Formula	Symmetry	Theory	ρ(300 K) [uOhm cm]
Sc$_{3}$ZnIn	Cmcm, orthorhombic	ML-GGA-PBEsol	57